Machine-learning estimates, not calculations

alpha-Al2O3 in R-3c, B on Al's site next to Ge on Al's site; estimated DFT-HSE06 (remark: shallow levels aren't counted); (3−/−) level relative to the valence band maximum 7.4 eV